Within ML-r²SCAN, the (30-31) face of TmTi3Si2 [#191] is found to have a surface energy γ of 1.96 J m⁻².

CuHg2AlS4 [Pmn21] was studied in ML-HSE06+D3, where its estimated band gap Eg equals 1.48 eV.

the Mo3Si/AlP(110) metal-semiconductor junction was studied in ML-r²SCAN, where its interfacial energy σ equals 1.63 J m⁻².

Within ML-HSE, O on N's site in Li8N2Te [I41md] (remark: further charges may be stable) is found to have a trap level Et − Ev (+/0) of 3.05 eV.

The (001) face of Ca3Pt5 [#63] was studied in ML-r²SCAN, where its surface energy γ equals 1.19 J m⁻².

Ge2ON2 [I4/mmm] was studied in ML-r²SCAN, where its αV/3 at 300 K equals 2.9 ppm/K.

Zr8Co3Ir4Pt [#146] was studied in ML-r²SCAN, where its heat of formation equals -0.72 eV atom⁻¹.

Within ML-r²SCAN, amorphous Ni52Ti35B13 (remark: a learned potential made the glass) is found to have a formation energy per atom of -0.33 eV atom⁻¹.

Within ML-r2SCAN+U, La2Y6Cu7O19 [P-1] is found to have a valence-band hole effective mass of 1.66 m_0.

CaHfGeO5 [#2] was studied in ML-r²SCAN, where its lattice contribution to the thermal conductivity at 300 K (directional average, single isotope per element, r2SCAN + BTE) equals 2.71 W/(m·K).

Within ML-r²SCAN, the YTe/N-terminated diamond(111) metal-semiconductor junction is found to have an interfacial energy σ of 3.49 J m⁻².

Within ML-r2SCAN+rVV10, amorphous Al40Hf34Sb26 oxynitride with 48% N (remark: a learned potential made the glass) is found to have a Young's modulus of 141 GPa.

Within ML-r²SCAN, Na6BeAl2Si4P10 [P1] is found to have a r2SCAN high-frequency relative permittivity of 6.71.

Within ML-r²SCAN, Hf2Co3Zn2 [C2/m] is found to have a plasma energy of 2.99 eV.

the a-SiO2/a-HfO2 interface with YO_x interlayer was studied in ML-r²SCAN (remark: a learned potential made the glass; this method failed a lab check; the HfO2 is largely crystalline), where its ΔVth equals -0.389 V.

Within ML-r²SCAN, nickel-germanium glass (21 at.% Ni and 79 at.% Ge) (remark: a learned potential made the glass) is found to have a mass density of 5.97 g cm⁻³.

The (001) surface of K3BaAc2O6 [C2/m] was studied in ML-r²SCAN, where its workfunction equals 2.69 eV.

Within ML-r2SCAN+rVV10, germanium-tellurium-sulfur glass (27 at.% Ge, 33 at.% Te and 40 at.% S) (remark: a learned potential made the glass) is found to have a formation energy per atom of -0.13 eV atom⁻¹.

Cs4Y6AlBN4O8 [Cc] was studied in ML-r²SCAN, where its electron effective mass equals 0.71 m_0.

Ta8Co14NiTe50Mo6 [#221] was studied in ML-r²SCAN, where its heat of formation equals -0.23 eV atom⁻¹.

A neutral S vacancy in ZnGa2S4 [I-4] (S-rich) was studied in ML-r²SCAN, where its formation enthalpy equals 2.98 eV.

PrMg2Cu9 [#194] was studied in ML-r²SCAN, where its K0 equals 108 GPa.

NaSmSe2 [#166] was studied in ML-HSE, where its clamped-ion dielectric permittivity ε(∞) equals 5.45.

CsNaSb [#139] was studied in ML-r²SCAN, where its lattice contribution to the thermal conductivity at 300 K (directional average, single isotope per element, r2SCAN + BTE) equals 0.71 W/(m·K).